Estimated by a model fitted to DFT

## monoclinic HfO$_{2}$, complex formed by Cu at an interstitial site and vanadium at an interstitial site
surrogate HSE results
binding energy (positive if they attract) (Cu_i(+1) + vanadium_i(+2) → Cu_i–vanadium_i(+3)): -0.08 eV

## 2H-WSe2 (space group P63/mmc), interstitial Be next to interstitial Na
ML-HSE results
binding energy (positive if they attract) (Be_i(+1) + Na_i(+1) → Be_i–Na_i(+2)): -0.4 eV

## alpha-quartz SiO2 (space group P3221), interstitial H next to interstitial Li
estimated HSE results
binding energy (positive if they attract) (between neutral defects): 4.66 eV

## InGaZnO$_{4}$ (space group P2/m), complex formed by Se on the O site and Sr on the Zn site, ordered alloy structure
ML-HSE results
binding energy (positive if they attract) (Se_O(+2) + Sr_Zn(0) → Se_O–Sr_Zn(+2)): 0.41 eV

## B4 ZnO, complex formed by Hf on the Zn site and Zr on the Zn site
estimated HSE results
binding energy (positive if they attract) (Hf_Zn(+2) + Zr_Zn(+2) + 2 e⁻ → Hf_Zn–Zr_Zn(+2)): -0.85 eV

## 2H-MoS2 (space group P63/mmc), F on S's site next to interstitial N
estimated HSE results
binding energy (positive if they attract) (F_S(0) + N_i(0) → F_S–N_i(0)): 1.32 eV

## wurtzite GaN (space group P63mc), Hf on Ga's site next to Y on Ga's site
ML-estimated HSE results
binding energy (positive if they attract) (between neutral defects): 0.07 eV

## cubic BAs (space group F-43m), interstitial F next to interstitial O
ML-predicted HSE results
binding energy (positive if they attract) (Fermi level at the valence band's top): 0.74 eV

## HfZrO$_{4}$ (space group Pc), complex formed by Be on the Zr site and W on the Hf site, ordered alloy structure
ML-estimated HSE results
binding energy (positive if they attract) (Fermi level at the conduction band's bottom): -0.72 eV

## hexagonal La$_{2}$O$_{3}$, complex formed by C on the O site and S on the O site
estimated HSE results
binding energy (positive if they attract) (C_O(+6) + S_O(+2) → C_O–S_O(+8)): -0.59 eV

## diamond cubic Si (space group Fd$\bar{3}$m), complex formed by Al on a lattice site and Cu on a lattice site
ML-estimated HSE results
binding energy (positive if they attract) (Al_Si(-1) + Cu_Si(+1) → Al_Si–Cu_Si(0)): 1.19 eV

## cubic Sc2O3 (space group Ia-3), Ga on Sc's site next to Ni on Sc's site
ML-estimated HSE results
binding energy (positive if they attract) (between neutral defects): 0.22 eV

## BN (space group F-43m), Ga on B's site next to P on B's site
ML-predicted HSE results
binding energy (positive if they attract) (Fermi level at mid-gap): 0.01 eV

## diamond (C), complex formed by Sb on a lattice site and H at an interstitial site
ML-predicted HSE results
binding energy (positive if they attract) (Sb_C(+1) + H_i(-1) → Sb_C–H_i(0)): 1.16 eV

## monoclinic Ga$_{2}$O$_{3}$, complex formed by C on the O site and Ta on the Ga site
estimated HSE results
binding energy (positive if they attract) (C_O(0) + Ta_Ga(+2) → C_O–Ta_Ga(+2)): 0.09 eV

## GaSb-I, complex formed by Na on the Ga site and Li at an interstitial site
estimated HSE results
binding energy (positive if they attract) (Fermi level at the conduction band's bottom): 0.68 eV